Estimated by a model fitted to DFT

{"compound": "baddeleyite-type HfO₂", "system": "complex of a Ba substitutional on Hf and vanadium at an interstitial site", "method": "ML-estimated HSE", "remark": "shallow levels aren't counted", "(-/2-) thermodynamic transition level above the valence band edge [eV]": 4.5}
{"compound": "α-Al2O3", "system": "complex of Be at a site normally held by Al and the Ca-on-Al substitution at nearest-neighbour separation", "method": "surrogate HSE06", "energy released by the reaction Be_Al(+1) + Ca_Al(0) → Be_Al–Ca_Al(+1) [eV]": 1.24}
{"compound": "3C-SiC", "system": "N on the Si site paired with Ru substituting for C", "method": "surrogate HSE06", "binding energy of the -1 complex [eV]": 2.77}
{"compound": "tetragonal SnO", "system": "Zn on Sn's site next to interstitial F", "method": "ML-estimated HSE06", "binding energy (positive if they attract) (between neutral defects) [eV]": 0.39}
{"compound": "β-Si3N4", "system": "Li occupying one Si site and one Si atom in place of a host N atom side by side", "method": "surrogate HSE06", "remark": "shallow levels aren't counted", "thermodynamic +2/+1 level above the valence band [eV]": 1.78}
{"compound": "C", "space_group": "Fd-3m", "system": "Be migration by the interstitial mechanism, diamond-cubic, charge +2", "method": "ML-estimated r2SCAN", "migration barrier [eV]": 1.34}
{"compound": "bixbyite Y2O3", "system": "S substituting O and migrating via a O vacancy in charge state +2", "method": "ML-predicted HSE06", "migration barrier [eV]": 1.69}
{"compound": "zircon, ZrSiO4", "system": "Ti_Zr-Be_i complex", "method": "estimated HSE06", "equilibrium binding energy at mid-gap [eV]": 0.78}
{"compound": "zinc-blende GaAs", "space_group": "F-43m", "system": "N on As's site next to interstitial Co", "method": "ML-HSE06", "remark": "shallow levels aren't counted", "energy of the +1/-1 transition above the valence band top [eV]": 1.31}
{"compound": "sinoite (Si2N2O)", "system": "substitutional Hf on the Si site adjacent to one Al atom in place of a host Si atom", "method": "estimated HSE06", "binding energy (positive if they attract) (Al_Si(0) + Hf_Si(0) → Al_Si–Hf_Si(0)) [eV]": 0.24}
{"compound": "molybdenite (MoS2)", "space_group": "P63/mmc", "system": "Li_Mo substitution paired with a W_Mo substitution", "method": "surrogate HSE06", "remark": "shallow levels aren't counted", "-1/-2 charge-state transition energy above the VBM [eV]": 0.66}
{"compound": "wurtzite GaN", "space_group": "P63mc", "system": "Al_Ga-La_Ga complex", "method": "ML-estimated HSE06", "pair binding energy (Al_Ga(0) + La_Ga(0) → Al_Ga–La_Ga(0)) [eV]": 0.07}